Formula	Space group	System	Method	Surface energy σ [J m⁻²]
tin tantalum sulfide SnTa3S6	R-3m	(0001) slab	ML-DFT-r2SCAN	0.1
lead tungsten sulfide PbWS4	I41/a	(001) slab	ML-r²SCAN+rVV10	0.2
lanthanum palladium tin antimonide La2Pd4Sn3Sb	P-4m2	(111) slab	ML-DFT-r2SCAN	1.0
Sc-Os-In-Sr compound Sc6Os7In8Sr8	I4cm	(100) slab	ML-DFT-r2SCAN	0.7